Calculated results with some random noise added

{"compound": "AlN", "space_group": "P63mc", "system": "He migration by the interstitial mechanism, wurtzite, charge 0", "method": "approximate DFT-r2SCAN", "Em along [0 0 1] [eV]": 1.7}
{"compound": "ZrSiO4", "space_group": "I41/amd", "system": "Ni migration by the interstitial mechanism, zircon-type, charge +2, unpaired electrons: 2", "method": "approximate DFT-r2SCAN", "Em along [0 0 1] [eV]": 0.57}
{"compound": "bulk 2H-MoS₂", "system": "migration of the lithium interstitial, q = +1", "method": "approximate DFT-r2SCAN", "migration energy in the (0 0 1) plane [eV]": 0.47}
{"compound": "Si3N4", "space_group": "P63/m", "system": "Ag migration by the interstitial mechanism, β-phase, charge 0, unpaired electrons: 1", "method": "approximate DFT-HSE06", "Em along [0 0 1] [eV]": 0.01}